orthorhombic Eu3Ge5 in Cmcm; ML-r²SCAN; electron-phonon resistivity at 300 K: 82 μΩ-cm
K3Ce3ZrSe8 in R-3m; ML-r²SCAN+rVV10; CBM effective mass: 1.17 m_e
a-SiTiOxNy (Si:Ti = 94:6, O:N = 32:68); ML-r²SCAN (remark: a learned potential made the glass); static dielectric constant: 7.8
CaPtGaSn in C2/m, (201) surface; ML-r²SCAN; work function Φ: 3.38 eV
Sr4SbAsO in I4mm, C on As's site; ML-DD-RSH-CAM (remark: further charges may be stable); (0/-) thermodynamic transition level above the valence band edge: 1.27 eV
P-3m1 La2O2Se (01-11)/Pm-3m PbTiO3 (100) stack; ML-r²SCAN+rVV10 (remark: this method failed a lab check); W_sep: 1.45 J m⁻²
glassy S84Ge6As5Si5; an ML model of a learned potential; density ρ: 2.10 g/cm^3
monoclinic GeTi2O6 in C2/c, vacant O site (Va_O), in the growth that favours it most; ML-r²SCAN with HSE06 band edges (remark: further charges may be stable); ΔH_f (E_F = E_VBM + E_g/2): -0.43 eV
triclinic Lu2Ge2O7 in P-1; ML-r²SCAN; CBM effective mass: 0.42 m_e
crystalline Zr3W on top of HfO2, with 2 interfacial O atoms per nm²; ML-r²SCAN (remark: a learned potential made the glass); unrelaxed W_ad: 3.67 J m⁻²
orthorhombic Ta6AlNi6Ge18Au2 in Cmm2, (201)-oriented surface; ML-r²SCAN; r2SCAN-calculated hydrogen adsorption energy ΔE_H: -0.39 eV
tetragonal FeZn2Sn4LiSe8 in I-4m2, (112)-oriented surface; ML-r²SCAN; ionization potential: 4.99 eV
β-AlxIn1−xGaO3 (x = 0.5)/β-AlInxGa1−xO3 (x = 0.5) on β-Al0.75Ga1.25O3(−201); an ML model of a dielectric-dependent hybrid + SOC (remark: this method failed a lab check); valence band lineup (first layer measured from the second layer): 0.19 eV
O in an hcp Co matrix (T = 400 K); ML-r²SCAN; ΔG_seg at grain boundaries: -0.91 eV
Cu (111)–WSe2 monolayer interface; ML-r²SCAN+rVV10; work per unit area to rigidly separate the interface: 0.78 J m⁻²
amorphous Zr63Pb37 oxide; ML-r²SCAN+rVV10 (remark: a learned potential made the glass); density ρ: 6.49 g/cm^3
triclinic Mg2CaSrC4O12 in P-1; ML-HSE06; high-frequency dielectric constant: 2.58
Ni (110)–MoSi2N4 monolayer interface; ML-r²SCAN+rVV10 with HSE06 band edges (remark: this method failed a lab check); n-type Schottky barrier: 0.00 eV
tetragonal GaCoBaGe2 in I4mm; ML-r²SCAN; plasma energy: 3.29 eV
Hf4CoPdP2 in Pm, (11-1) surface; ML-r²SCAN; work function Φ: 3.95 eV
rhombohedral CuMg3Ba12Sb8O36 in R3; ML-HSE06; predicted energy band gap: 3.15 eV
Ce5Nb3Co5Si4B2 in P4/nmm; ML-r²SCAN; predicted energy band gap: 0.00 eV
triclinic Al3O4Cl in P1; ML-HSE06; predicted energy band gap: 6.52 eV
orthorhombic AlCs3Sb2 in Ibam; ML-r²SCAN+rVV10; hole effective mass: 1.13 m_e
I-42d CuAlSe2 (101)/P-1 In4Sn3O12 (01-1) stack; ML-r²SCAN+rVV10 (remark: this method failed a lab check); W_sep: 1.37 J m⁻²
monoclinic ordered Mg0.125Zn0.875O in Cm, N substitutional on O (N_O); ML-HSE06 (remark: further charges may be stable); (+/0) thermodynamic transition level above the valence band edge: 0.39 eV
TiS2–WSi2N4 monolayer interface; ML-r²SCAN+rVV10 with HSE06 band edges (remark: this method failed a lab check); n-type Schottky barrier: 2.38 eV
orthorhombic Ta4MgBaLi2O12 in Immm; ML-r²SCAN; Drude plasma frequency calculated with r2SCAN: 3.09 eV
glassy Si0.76H0.24 (mass density 2.140 g cm⁻³); ML-r²SCAN+rVV10 (remark: a learned potential made the glass); elastic modulus: 87 GPa
Zr3Tl on top of ZrO2; ML-r²SCAN (remark: a learned potential made the glass); unrelaxed W_ad: 3.19 J m⁻²
orthorhombic MgSr2AsSb in Cmc21, Te substitutional on Sb (Te_Sb), in the growth that favours it most; ML-r²SCAN+rVV10 with HSE06 band edges (remark: further charges may be stable); ΔH_f (E_F = E_VBM + E_g/2): 0.25 eV
monoclinic Be3P2O8 in P21/c; ML-r²SCAN+rVV10; shear modulus μ: 64 GPa